## CsPrTe2(10-14) surface [R-3m]
ML-r2SCAN+rVV10 results
remark: 4f levels left out
ionization energy: 4.48 eV

## ZnC3O3N5H5(11-2) surface [Cc]
ML-r2SCAN results
ionization energy: 6.78 eV

## Am3Mg2O14Sb3(01-15) surface [R-3m]
ML-r2SCAN results
ionization energy: 4.96 eV

## CuMnBr3 [C2/m], (11-2) surface
ML-r2SCAN+U+rVV10 results
ionization energy: 5.87 eV

## MgRhS4Sc(121) surface [Imma]
ML-r2SCAN results
ionization energy: 5.46 eV

## CrO8VW2(201) surface [Cmmm]
ML-r2SCAN results
ionization energy: 5.08 eV

## BiGd3S6(20-1) surface [P21/m]
ML-r2SCAN+rVV10 results
ionization energy: 5.59 eV

## Hf3N6W(101) surface [I212121]
ML-r2SCAN results
ionization energy: 5.36 eV

## AgCs2F6Sb(111) surface [Fm-3m]
ML-r2SCAN results
ionization energy: 4.66 eV

## MgZn3S4 [P-4m2], (001) surface
ML-r2SCAN+rVV10 results
ionization energy: 6.32 eV

## Be2MgTe3(023) surface [Cmc21]
ML-r2SCAN+rVV10 results
ionization energy: 5.81 eV

## PbS2Sr(101) surface [P4/mnc]
ML-r2SCAN+rVV10 results
ionization energy: 4.55 eV

## Ga3RbTe4(112) surface [P2/m]
ML-r2SCAN results
ionization energy: 4.80 eV

## BrI2Tl3(010) surface [Immm]
ML-r2SCAN+rVV10 results
ionization energy: 5.63 eV

## In4SnO7 [Pmn21], (100) surface
ML-r2SCAN+rVV10 results
ionization energy: 5.81 eV

## CoKS4V(001) surface [P42/mnm]
ML-r2SCAN+rVV10 results
ionization energy: 4.38 eV

## Sr2Ba(AsO4)2 [R-3m], (10-11) surface
ML-r2SCAN results
ionization energy: 5.12 eV

## PbTeO4 [I41/a], (101) surface
ML-r2SCAN+rVV10 results
ionization energy: 6.25 eV

## MoAl5O8 [F-43m], (310) surface
ML-r2SCAN results
ionization energy: 4.03 eV

## chromic sulfate (Cr2(SO4)3) [R-3], (10-14) surface plane
ML-r2SCAN results
ionization energy: 7.20 eV

## LaAl3S6 [C2], (110) surface
ML-r2SCAN results
ionization energy: 6.64 eV

## cadmium silicon arsenide (CdSiAs2) [I-42d], (110) surface plane
ML-r2SCAN+rVV10 results
ionization energy: 5.43 eV

## F2HPS(111) surface [P21/c]
ML-r2SCAN+rVV10 results
ionization energy: 7.00 eV

## ordered K0.5Li0.5NH2SO3(100) surface [P21]
ML-r2SCAN results
ionization energy: 6.68 eV

## C2Li2O5Ta(11-20) surface [R3]
ML-r2SCAN results
ionization energy: 4.56 eV

## MnO4Sr2(101) surface [I41/acd]
ML-r2SCAN results
ionization energy: 4.27 eV

## KAu [Fm-3m], (100) surface
ML-r2SCAN+rVV10 results
ionization energy: 4.97 eV

## I3SeV(100) surface [P2/c]
ML-r2SCAN+rVV10 results
ionization energy: 5.90 eV

## molybdenum trisulfide (MoS3) [P31c], (10-10) surface plane
ML-r2SCAN+U results
ionization energy: 5.53 eV

## HRb3S2(012) surface [P21/c]
ML-r2SCAN+rVV10 results
ionization energy: 2.77 eV

## CaCrNbO6Sc(001) surface [P21]
ML-r2SCAN results
ionization energy: 3.25 eV

## LuKSe2 [Pnma], (101) surface
ML-r2SCAN results
ionization energy: 4.40 eV